Learned estimates of DFT results for real and hypothetical materials (not calculations):

ML-r2SCAN gives a film of Pb3Ba on a-SiO2 (remark: a learned potential made the glass) a work of adhesion Wad for rigid separation of 1.03 J/m2.
ML-r2SCAN+U predicts that triclinic Mn2Cd4Rb2Si4O15 (#1) (temperature: 300 K) has a lattice contribution to thermal conductivity in the isotopically pure limit of 1.30 W m-1 K-1.
ML-r2SCAN+rVV10 predicts that orthorhombic TaYON2 (#62) has a bulk elastic modulus of 219 GPa.
ML-r2SCAN predicts that Vac_Co^{×} in rhombohedral Co12CeB6 (#166) (Co-rich chemical potentials) has a formation energy E_f of 1.65 eV.
ML-r2SCAN predicts that aluminum silicon hafnium oxide glass (Si/(Al+Si+Hf) = 0.34, Hf/(Al+Si+Hf) = 0.16) (remark: a learned potential made the glass) has a static relative permittivity of 7.9.
ML-r2SCAN gives cubic RuSr2H6 (#225) a conduction-band effective mass of 0.79 mₑ.
ML-r2SCAN predicts that Vac_O^{×} in monoclinic Sc2Si2O7 (#14) (O-rich chemical potentials) has a formation energy E_f of 5.77 eV.
ML-r2SCAN predicts that a film of iron monoantimonide on a-Al2O3 (remark: a learned potential made the glass) has a work of adhesion Wad for rigid separation of 0.17 J/m2.
ML-r2SCAN predicts that tetragonal Nb2TiO6 (#107) has a modulus of elasticity in shear of 87 GPa.
ML-HSE06 predicts that rhombohedral Zn6KCl12 (#148) has a predicted electronic band gap of 0.00 eV.
ML-r2SCAN gives the Co host with Tl solute at T = 900 K a free energy of grain boundary segregation of -0.90 eV.
ML-r2SCAN+U gives monoclinic ZnThHf2SrO8(201) surface (#8) an ionization energy of 5.99 eV.